ML estimates for materials that may not exist:

[ML-r²SCAN+rVV10 with HSE06 band edges] GeSb2Te4 (space group R3m), Ga on Ge's site (remark: further charges may be stable): (1-/0) CTL above the VBM = 0.00 eV
[ML-r²SCAN with HSE06 band edges] Ga2S3 (space group Imm2), O on S's site (remark: further charges may be stable): (1-/0) CTL above the VBM = 2.47 eV
[ML-r²SCAN with HSE06 band edges] Na6CdCl8 (space group Fm-3m), Ga on Cl's site (remark: further charges may be stable): (1-/0) CTL above the VBM = 4.04 eV
[ML-DD-RSH-CAM] tetragonal SnZnRb2Se4 (space group No. 121), fluorine-for-selenium substitution (remark: further charges may be stable): (1-/0) CTL above the VBM = 2.25 eV
[ML-HSE06 hybrid DFT] orthorhombic Na2ErTbO4 (space group No. 35), zirconium-for-erbium substitution (remark: further charges may be stable; 4f levels left out): (1-/0) CTL above the VBM = 5.38 eV
[ML-HSE06 hybrid DFT] Zr3SeS5 (space group P31m), Li on Zr's site (remark: further charges may be stable): (1-/0) CTL above the VBM = 0.19 eV
[ML-r²SCAN with HSE06 band edges] monoclinic TaAlO4 (space group No. 12), tungsten-for-tantalum substitution (remark: further charges may be stable): (1-/0) CTL above the VBM = 5.41 eV
[ML-r²SCAN+rVV10 with HSE06 band edges] monoclinic PbLi2I4 (space group No. 12), hydrogen interstitial (remark: further charges may be stable): (1-/0) CTL above the VBM = 1.47 eV